- Al$_{2}$C$_{2}$Ca$_{4}$GaN$_{9}$Sr (Cc): ML-DFT-HSE06 estimated E$_{g}$ 3.74 eV
- LiGaNb2O7 (C2): ML-G0W0 with spin-orbit coupling estimated E$_{g}$ 5.14 eV
- Au$_{5}$La$_{2}$Sc$_{2}$Y$_{3}$Zn$_{3}$ (P6$_{3}$/mmc): ML-DFT-HSE06 estimated E$_{g}$ 0.00 eV
- Ag10Pb5Cl18F12 (R-3): ML-DD-RSH-CAM with spin-orbit coupling estimated E$_{g}$ 2.63 eV
- O$_{10}$P$_{2}$Ra$_{2}$U (P$\bar{1}$): ML-DFT-HSE06 estimated E$_{g}$ 4.21 eV
- GdN$_{3}$O$_{9}$ (P2$_{1}$/c): ML-DFT-HSE06 estimated E$_{g}$ 5.44 eV
- H$_{3}$NSi (P$\bar{3}$): ML-DFT-HSE06 estimated E$_{g}$ 4.72 eV
- CuF$_{20}$Sb$_{2}$Xe$_{4}$ (I$\bar{4}$): ML-DFT-HSE06 estimated E$_{g}$ 4.20 eV
- Al$_{7}$CoGaO$_{18}$Sc$_{3}$ (Amm2): ML-DFT-HSE06 estimated E$_{g}$ 4.61 eV
- BiScF6 (R-3): ML-DFT-HSE06 estimated E$_{g}$ 6.60 eV
- BiGa31O48 (P1): ML-DFT-HSE06 estimated E$_{g}$ 2.79 eV
- Mg$_{30}$S$_{11}$Se$_{11}$Te$_{8}$ (I4/mmm): ML-DFT-HSE06 estimated E$_{g}$ 2.14 eV
- CsCuSe$_{3}$Zr (Cmcm): ML-DFT-HSE06 estimated E$_{g}$ 0.97 eV
- chalcopyrite As$_{2}$BeGe: ML-DD-r2SCANH estimated E$_{g}$ 1.31 eV
- Cu3RuO6 (R3): ML-DFT-HSE06 estimated E$_{g}$ 0.48 eV
- Be$_{3}$O$_{6}$Te (R$\bar{3}$): ML-GW (G0W0@r2SCAN) estimated E$_{g}$ 6.45 eV
- AsBGe$_{2}$O$_{8}$ (P$\bar{4}$): ML-DFT-HSE06 estimated E$_{g}$ 5.58 eV
- Ba$_{4}$O$_{5}$Zn (I4/m): ML-DFT-HSE06 estimated E$_{g}$ 3.28 eV
- RbSr2GaAg6O7 (C2): ML-DFT-HSE06 estimated E$_{g}$ 2.34 eV
- BaH$_{4}$Mg (Pnma): ML-G0W0 with spin-orbit coupling estimated E$_{g}$ 4.75 eV
- CsK(BH4)2 (P1): ML-DFT-HSE06 estimated E$_{g}$ 7.20 eV
- Se$_{32}$Te$_{7}$Zr (P1): ML-DFT-HSE06 estimated E$_{g}$ 1.27 eV
- KAuBiBr (C2/m): ML-DFT-HSE06 estimated E$_{g}$ 0.10 eV
- Sc2Zr5O13 (P1): ML-DFT-HSE06 estimated E$_{g}$ 5.44 eV
- Zn4PS2I (I-42m): ML-DFT-HSE06 estimated E$_{g}$ 2.78 eV
- B$_{3}$H$_{2}$NpS$_{5}$ (Pnna): ML-DFT-HSE06 estimated E$_{g}$ 2.91 eV
- O$_{4}$Sr$_{2}$ (Im$\bar{3}$): ML-DFT-HSE06 estimated E$_{g}$ 4.94 eV
- LaFeAsF (P4/nmm): ML-DFT-HSE06 estimated E$_{g}$ 0.15 eV
- LaOsSi (P4/nmm): ML-DFT-HSE06 estimated E$_{g}$ 0.00 eV
- Cs$_{2}$F$_{5}$Ho (Pnma): ML-DFT-HSE06 (remark: 4f levels left out) estimated E$_{g}$ 8.63 eV
- C$_{20}$H$_{36}$BrCuP$_{4}$ (I$\bar{4}$m2): ML-DFT-HSE06 estimated E$_{g}$ 4.54 eV
- Fe$_{2}$Ni$_{2}$O$_{9}$Tc$_{2}$ (P$\bar{3}$c1): ML-DFT-HSE06 estimated E$_{g}$ 2.47 eV